Surrogate-model predictions

{"compound": "Cmce Ga (100) covered by R-3m Bi (01-15)", "method": "ML-estimated r2SCAN+rVV10", "work of separation [J/m²]": 0.78}
{"compound": "Im-3m Na (110) covered by P6_3/mmc TiSe (10-10)", "method": "ML-estimated r2SCAN+rVV10", "work of separation [J/m²]": 0.76}
{"compound": "C2/m Ga4GeO8 (001) covered by Pnma NiSi (111)", "method": "ML-estimated r2SCAN+rVV10", "remark": "this method failed a lab check: work of separation", "work of separation [J/m²]": 2.18}
{"compound": "Pm-3m Ni3Si(110) on P21 Te2O5(001)", "method": "ML-estimated r2SCAN+rVV10", "remark": "this method failed a lab check: work of separation", "work of separation [J/m²]": 1.68}
{"compound": "Im-3m V (111) covered by I4/m Hf5Te4 (100)", "method": "ML-estimated r2SCAN+rVV10", "work of separation [J/m²]": 2.49}
{"compound": "Fm-3m SnF3 (100) covered by Fm-3m ThGe (100)", "method": "ML-estimated r2SCAN+rVV10", "remark": "this method failed a lab check: work of separation", "work of separation [J/m²]": 1.72}
{"compound": "P63/mmc Sr(10-10) on Immm CsS(101)", "method": "ML-estimated r2SCAN+rVV10", "remark": "this method failed a lab check: work of separation", "work of separation [J/m²]": 1.8}
{"compound": "P63/mmc Co(10-11) on P2/c MgWO4(010)", "method": "ML-estimated r2SCAN+rVV10", "remark": "this method failed a lab check: work of separation", "work of separation [J/m²]": 0.82}
{"compound": "F-43m InAs(110) on Pna21 ZnCl2(100)", "method": "ML-estimated r2SCAN+rVV10", "work of separation [J/m²]": 0.7}
{"compound": "Pm-3m ScF3 (110) covered by I4/mmm Pt2Si (100)", "method": "ML-estimated r2SCAN+rVV10", "remark": "this method failed a lab check: work of separation", "work of separation [J/m²]": 0.39}
{"compound": "Ce (111) on top of MoN (0001)", "method": "ML-estimated r2SCAN+rVV10", "remark": "this method has passed no lab check, and failed one on pairs that react", "work of separation [J/m²]": 4.15}
{"compound": "Ibam SiS2 (010) covered by Fm-3m Pt (111)", "method": "ML-estimated r2SCAN+rVV10", "remark": "this method failed a lab check: work of separation", "work of separation [J/m²]": 0.72}
{"compound": "Ta (110) on top of TaN-ended tungsten carbide-type TaN (10−11)", "method": "ML-estimated r2SCAN+rVV10", "remark": "this method has passed no lab check, and failed one on pairs that react", "work of separation [J/m²]": 5.02}
{"compound": "Pm-3m Cu3Au(110) on R-3m Sr3P2O8(01-12)", "method": "ML-estimated r2SCAN+rVV10", "remark": "this method failed a lab check: work of separation", "work of separation [J/m²]": 0.92}
{"compound": "Pna21 CdP2(100) on P-4m2 Ga2AsP(100) [zincblende (110)]", "method": "ML-estimated r2SCAN+rVV10", "work of separation [J/m²]": 1.05}
{"compound": "C2/m In2Si2O7 (110) covered by Fm-3m Cu (111)", "method": "ML-estimated r2SCAN+rVV10", "remark": "this method failed a lab check: work of separation", "work of separation [J/m²]": 1.29}
{"compound": "Pnma CuSbS2 (001) covered by I4/mmm Hf3Te2 (001)", "method": "ML-estimated r2SCAN+rVV10", "remark": "this method failed a lab check: work of separation", "work of separation [J/m²]": 0.37}
{"compound": "P6_3/mmc Os (10-11) covered by R3m NiS (10-11)", "method": "ML-estimated r2SCAN+rVV10", "work of separation [J/m²]": 3.36}
{"compound": "P6_3/mmc Cd (10-11) covered by P6_3/mmc Hf3Al3C5 (0001)", "method": "ML-estimated r2SCAN+rVV10", "work of separation [J/m²]": 1.95}
{"compound": "P-6m2 LiPd(10-10) on Pnma Ir2Si(001)", "method": "ML-estimated r2SCAN+rVV10", "work of separation [J/m²]": 3.89}
{"compound": "Y (0001) on top of ZrSiO4 (100)", "method": "ML-estimated r2SCAN+rVV10", "remark": "this method failed a lab check: a work of adhesion's change between two substrates", "work of separation [J/m²]": 1.91}
{"compound": "Fddd Ag2SO4 (001) covered by R-3m PdCoO2 (0001)", "method": "ML-estimated r2SCAN+rVV10", "remark": "this method failed a lab check: work of separation", "work of separation [J/m²]": 1.93}
{"compound": "P63/mmc WSe2(0001) on F-43m ZnSe(110)", "method": "ML-estimated r2SCAN+rVV10", "work of separation [J/m²]": 0.26}
{"compound": "P63/mmc LiO(11-20) on Pn-3m SiC2N4(110)", "method": "ML-estimated r2SCAN+rVV10", "work of separation [J/m²]": 0.65}
{"compound": "Rh (111) on top of HfSi2 (111)", "method": "ML-estimated r2SCAN+rVV10", "remark": "this method has passed no lab check, and failed one on pairs that react", "work of separation [J/m²]": 4.93}
{"compound": "I41md TaAs(101) on F-43m CdS(100)", "method": "ML-estimated r2SCAN+rVV10", "remark": "this method failed a lab check: work of separation", "work of separation [J/m²]": 2.42}
{"compound": "R-3m PtCoO2(01-12) on I-42d CuInS2(110)", "method": "ML-estimated r2SCAN+rVV10", "remark": "this method failed a lab check: work of separation", "work of separation [J/m²]": 1.09}
{"compound": "Fm-3m Al (111) covered by Cmcm VB (111)", "method": "ML-estimated r2SCAN+rVV10", "work of separation [J/m²]": 3.21}
{"compound": "I-43m Li3NbO4 (110) covered by Fm-3m Au (100)", "method": "ML-estimated r2SCAN+rVV10", "remark": "this method failed a lab check: work of separation", "work of separation [J/m²]": 0.61}
{"compound": "R-3m PtCoO2 (01-12) covered by P6_3/mmc Tb (0001)", "method": "ML-estimated r2SCAN+rVV10", "work of separation [J/m²]": 4.15}
{"compound": "Pm-3m TmTl (111) covered by Pnnm NiSb2 (101)", "method": "ML-estimated r2SCAN+rVV10", "work of separation [J/m²]": 2.03}
{"compound": "Fm-3m Pd (100) covered by P2_1/c Pt5Se4 (001)", "method": "ML-estimated r2SCAN+rVV10", "work of separation [J/m²]": 2.32}